A fitted model's guesses for known or invented materials (not simulated directly):

formula	symmetry	method	reflectivity (633 nm) [%]
Pd3PtGe4	P3m1	ML-r2SCAN	57.6
Ba6Ga10CuSi2Sn15	P-4m2	ML-r2SCAN	59.6
Si3AlAg2	Cmmm	ML-r2SCAN	57.2
YLi2Pt2	Cmc21	ML-r2SCAN	54.7
La10Mn2V2In5Ag3Rh3	P2_1/m	ML-r2SCAN	55.4
Mn9Ag2P3S18	P3m1	ML-r2SCAN	27.3
CaZn6Ga2	P4/mmm	ML-r2SCAN	64.1
Ni2ZnAl	P4/mmm	ML-r2SCAN	55.4